Neural-network predictions for known or invented materials (not simulated directly)

tin iron phosphide SnFe₂P₂ (space group P-3m1) by ML-r²SCAN → absorptive part of the interband relative permittivity at 1 eV 33.9
NiZnGaAl intermetallic (space group P4mm) by ML-r²SCAN → absorptive part of the interband relative permittivity at 1 eV 30.5
Rh5Au4Ga (space group P4/mmm) by ML-r²SCAN → absorptive part of the interband relative permittivity at 1 eV 39.3
Cr₇V intermetallic (space group Cmmm) by ML-r²SCAN → absorptive part of the interband relative permittivity at 1 eV 14.3
Mg2Au6In (space group P-3m1) by ML-r²SCAN → absorptive part of the interband relative permittivity at 1 eV 41.1
Zn₈Pd₃Pt₄Rh₃ intermetallic (space group P-3) by ML-r²SCAN → absorptive part of the interband relative permittivity at 1 eV 40.4
LaYbAl₉Ga₂Ni₃ (space group P1) by ML-r²SCAN → absorptive part of the interband relative permittivity at 1 eV 36.1
Nb8InMoN4O2 (space group P-6m2) by ML-r²SCAN → absorptive part of the interband relative permittivity at 1 eV 39.1